Compound  Theory  Remark  Electron barrier from the first layer into the second [eV]
In0.375Al0.625Sb/In0.75Al0.25As on In0.875Ga0.125As(110)  ML-HSE06 + spin-orbit coupling  this method failed a lab check  -0.84
AlAs0.5625P0.25Sb0.1875/In0.375Al0.5Ga0.125P heterojunction, strained to In0.125Al0.875As (001)  ML-HSE06 + spin-orbit coupling  this method failed a lab check  0.02
Si0.21875Ge0.75Sn0.03125/CdxMg1−xS (x = 0.3125) heterojunction, strained to Ge (110)  ML-HSE06 + spin-orbit coupling  this method failed a lab check  0.08
In0.0625Al0.0625Ga0.875P/GaAs0.1875P0.8125 on Zn0.875Mg0.125S(110)  ML-HSE06 + spin-orbit coupling  this method failed a lab check  0.03
GaAs1−xPx (x = 0.8125)/GaAs1−xPx (x = 0.5) heterojunction, strained to GaAs (001)  ML-HSE06 + spin-orbit coupling  this method failed a lab check  0.17
In0.5625Al0.4375As0.3125Sb0.6875/AlxGa1−xSb (x = 0.3125) heterojunction, strained to In0.5625Al0.4375Sb (001)  ML-HSE06 + spin-orbit coupling  this method failed a lab check  0.15
In0.5Al0.0625Ga0.4375As/CdS0.25Se0.625Te0.125 heterojunction, strained to GaSb (110)  ML-HSE06 + spin-orbit coupling  this method failed a lab check  0.35
InxGa1−xAs (x = 0.4375)/In0.0625Al0.9375As0.5625Sb0.4375 heterojunction, strained to InP (001)  ML-HSE06 + spin-orbit coupling  this method failed a lab check  0.87
InxGa1−xAs (x = 0.8125)/InxGa1−xSb (x = 0.1875) heterojunction, strained to In0.375Al0.625As (001)  ML-HSE06 + spin-orbit coupling  this method failed a lab check  0.82
indium antimonide/gallium antimonide heterojunction, strained to InAs (001)  ML-HSE06 + spin-orbit coupling  this method failed a lab check  0.18
Zn0.125Mg0.875Se0.875Te0.125/AlAs1−xSbx (x = 0.3125) heterojunction, strained to Ge (110)  ML-HSE06 + spin-orbit coupling  this method failed a lab check  -0.10
InxAl1−xAs (x = 0.875)/Al0.4375Ga0.5625As0.8125P0.1875 heterojunction, strained to InP (110)  ML-HSE06 + spin-orbit coupling  this method failed a lab check  0.44
Hg0.25Mg0.75S0.375Se0.3125Te0.3125/Zn0.1875Cd0.5Mg0.3125S0.4375Se0.5625 heterojunction, strained to GaSb (110)  ML-HSE06 + spin-orbit coupling  this method failed a lab check  -0.15
InAs1−xSbx (x = 0.0625)/In0.25Ga0.75As0.3125Sb0.6875 heterojunction, strained to InP (110)  ML-HSE06 + spin-orbit coupling  this method failed a lab check  0.61
GaAs1−xPx (x = 0.25)/Al0.375Ga0.625As0.1875P0.8125 heterojunction, strained to In0.0625Al0.9375P (001)  ML-HSE06 + spin-orbit coupling  this method failed a lab check  -0.21
Si0.90625Ge0.0625Sn0.03125/Si1−xGex (x = 0.5) heterojunction, strained to GaAs (001)  ML-HSE06 + spin-orbit coupling  this method failed a lab check  0.32